* Li₂SiO₃ [#19], substitutional Cl on the O site: ML-r²SCAN with HSE06 band edges (remark: further charges may be stable) (1+/0) level relative to the valence band maximum 5.50 eV
* CdSiAsP [Cc], Nb on Si's site: ML-HSE (remark: further charges may be stable) (1+/0) level relative to the valence band maximum 0.52 eV
* SrMgGe [#62], substitutional vanadium on the Ge site: ML-r²SCAN with HSE06 band edges (remark: further charges may be stable) (1+/0) level relative to the valence band maximum 0.02 eV
* Ag₂In₂Se₃S [#5], substitutional Ge on the Se site: ML-HSE (remark: further charges may be stable) (1+/0) level relative to the valence band maximum 0.33 eV
* Ta2Pt3Se8 [Pbam], Mo on Ta's site: ML-DD-RSH-CAM (remark: further charges may be stable) (1+/0) level relative to the valence band maximum 0.69 eV
* Cs₂K₄CdP₂Te [#166], Te-site vacancy: ML-r²SCAN+rVV10 with HSE06 band edges (remark: further charges may be stable) (1+/0) level relative to the valence band maximum 1.20 eV
* BaBi₂B₄O₁₀ [#14], substitutional Pb on the Bi site: ML-HSE (remark: further charges may be stable) (1+/0) level relative to the valence band maximum 0.84 eV
* AlN [#186], substitutional Si on the Al site: ML-r²SCAN with HSE06 band edges (remark: further charges may be stable) (1+/0) level relative to the valence band maximum 5.37 eV
* Na₂PaS₃ [#12], Pa-site vacancy: ML-r²SCAN+rVV10 with HSE06 band edges (remark: further charges may be stable) (1+/0) level relative to the valence band maximum 0.70 eV
* MgZn3S4 [I-42m], Al on Mg's site: ML-r²SCAN with HSE06 band edges (remark: further charges may be stable) (1+/0) level relative to the valence band maximum 3.56 eV
* KV3O8 [Pc], O vacancy: ML-r²SCAN with HSE06 band edges (remark: further charges may be stable) (1+/0) level relative to the valence band maximum 3.15 eV
* P₂O₅ [#19], interstitial Mg atom: ML-HSE (remark: further charges may be stable) (1+/0) level relative to the valence band maximum 5.16 eV
* LiMg₃VSi₃P₈ [#81], Li-site vacancy: ML-r²SCAN with HSE06 band edges (remark: further charges may be stable) (1+/0) level relative to the valence band maximum 0.27 eV
* Ca2Ge3S8 [C2/m], interstitial S: ML-HSE (remark: further charges may be stable) (1+/0) level relative to the valence band maximum 0.72 eV
* YLiSe₂ [#113], substitutional Zr on the Y site: ML-HSE (remark: further charges may be stable) (1+/0) level relative to the valence band maximum 1.84 eV
* BaZnSbF₇ [#14], Zn-site vacancy: ML-HSE (remark: further charges may be stable) (1+/0) level relative to the valence band maximum 0.86 eV
* Ca3WO6 [R-3], Er on Ca's site: ML-HSE (remark: further charges may be stable; 4f levels left out) (1+/0) level relative to the valence band maximum 3.94 eV
* KLi₄TaO₅ [#2], substitutional Re on the O site: ML-HSE (remark: further charges may be stable) (1+/0) level relative to the valence band maximum 3.23 eV
* YTaO₄ [#15], substitutional F on the O site: ML-r²SCAN with HSE06 band edges (remark: further charges may be stable) (1+/0) level relative to the valence band maximum 4.54 eV
* CdZnSe₂ [#31], substitutional Al on the Zn site: ML-HSE (remark: further charges may be stable) (1+/0) level relative to the valence band maximum 1.83 eV
* X1-Y₂SiO₅, substitutional Zr on the Y site: ML-HSE (remark: further charges may be stable) (1+/0) level relative to the valence band maximum 5.29 eV
* La₂Si₂O₇ [#12], substitutional N on the O site: ML-r²SCAN with HSE06 band edges (remark: further charges may be stable) (1+/0) level relative to the valence band maximum 1.19 eV
* Al₂O₃ [#167], substitutional Ti on the Al site: ML-r²SCAN (remark: further charges may be stable) (1+/0) level relative to the valence band maximum 4.27 eV
* YWB₄ [#55], interstitial Li atom: ML-r²SCAN with HSE06 band edges (remark: further charges may be stable) (1+/0) level relative to the valence band maximum 0.46 eV